Predictions of a model fitted to DFT for known or invented materials:

Within ML-r2SCAN meta-GGA, orthorhombic NbCoRhIr (Pmmm) is found to have an unscreened Drude ħω_p of 4.46 eV.
Within ML-r2SCAN meta-GGA, tetragonal BaRuPF (P4/nmm) is found to have an unscreened Drude ħω_p of 2.42 eV.
Within ML-r2SCAN meta-GGA, tetragonal Pt4AuAl5 (P4/mmm) is found to have an unscreened Drude ħω_p of 7.34 eV.
rhombohedral Pd8Pt2Bi (R-3m) was studied in ML-r2SCAN meta-GGA, where its unscreened Drude ħω_p equals 3.59 eV.